Machine-learning estimates for known or invented materials (not simulated directly).

ML-r2SCAN meta-GGA run on Y3Mg3Au2Sc (P-62m) finished: ε″ (interband, 0.5 eV) = 78
ML-r2SCAN meta-GGA run on Mn3Ge2Se2 (P21/m, no. 11) finished: ε″ (interband, 0.5 eV) = 34.2
ML-r2SCAN meta-GGA run on Ti3V4Cr4Mo (R3m, no. 160) finished: ε″ (interband, 0.5 eV) = 87
ML-r2SCAN meta-GGA run on La3BSb (Pm-3m, no. 221) finished: ε″ (interband, 0.5 eV) = 24.8
ML-r2SCAN meta-GGA run on Zr3WRe5 (R-3) finished: ε″ (interband, 0.5 eV) = 86
ML-r2SCAN meta-GGA run on ScAu2Ni (P-3, no. 147) finished: ε″ (interband, 0.5 eV) = 45.3
ML-r2SCAN meta-GGA run on La2TiRh5B2 (P4/mbm, no. 127) finished: ε″ (interband, 0.5 eV) = 47
ML-r2SCAN meta-GGA run on TaAu (I41/amd, no. 141) finished: ε″ (interband, 0.5 eV) = 39.9
ML-r2SCAN meta-GGA run on BaIrAl2 (Cmcm) finished: ε″ (interband, 0.5 eV) = 43.5
ML-r2SCAN meta-GGA run on FeCoMn (Cmcm, no. 63) finished: ε″ (interband, 0.5 eV) = 47
ML-r2SCAN meta-GGA run on ScRu4Sn3 (I4/mmm, no. 139) finished: ε″ (interband, 0.5 eV) = 10.4
ML-r2SCAN meta-GGA run on Sn6O (P-31c, no. 163) finished: ε″ (interband, 0.5 eV) = 19.4